Machine-learning estimates (not simulated directly)

ML-r²SCAN+rVV10 gives the (0001) surface plane of WGe$_{2}$N$_{4}$ [P6$_{3}$/mmc] an E$_{surf}$ of 0.17 J/m².
ML-r2SCAN gives VRh on Si(111) an interfacial energy γ of -0.83 J/m².